P<sub>3</sub>Sc<sub>4</sub>Te (R-3m, No. 166), (P_Te + Te_P) defect complex, charge: 0 | ML-r2SCAN | energy to exchange two nearby atoms: -0.11 eV
CdTe/MgTe<sub>0.9375</sub>Se<sub>0.0625</sub> heterojunction grown on CdTe(001) | ML-HSE06 + spin-orbit coupling (remark: this method failed a lab check) | electron barrier from the first layer into the second: 0.94 eV